Zr4PdPt2Au [C2/m] / ML-DFT (r2SCAN) / interband ε2 (0.75 eV) 53
Mg3InTeMo15Se3 [P4/mmm, #123] / ML-DFT (r2SCAN) / interband ε2 (0.75 eV) 28.6
Sc5As4W [Immm, #71] / ML-DFT (r2SCAN) / interband ε2 (0.75 eV) 18.9
Ba2MgAu3Sb4 [P-4m2, #115] / ML-r²SCAN+rVV10 / interband ε2 (0.75 eV) 11.8
ScNi3As [Pm-3m, #221] / ML-DFT (r2SCAN) / interband ε2 (0.75 eV) 39.0
Sr4Cu2Pd5Pt5 [P6_3/mmc, #194] / ML-DFT (r2SCAN) / interband ε2 (0.75 eV) 35.5
ScAg2Sn2Bi3Rh [P4_2/mmc, #131] / ML-DFT (r2SCAN) / interband ε2 (0.75 eV) 57
La2Pd4NiY3 [P-4m2, #115] / ML-DFT (r2SCAN) / interband ε2 (0.75 eV) 40.1
Na8InSn4Rh2I4 [C2/m, #12] / ML-DFT (r2SCAN) / interband ε2 (0.75 eV) 6.6
TmZn2NiGe6 [Cmm2, #35] / ML-DFT (r2SCAN) / interband ε2 (0.75 eV) 52
YRu2IrC [P4/mmm, #123] / ML-DFT (r2SCAN) / interband ε2 (0.75 eV) 20.7
PtCu2Al6 [P4/mmm, #123] / ML-DFT (r2SCAN) / interband ε2 (0.75 eV) 35.6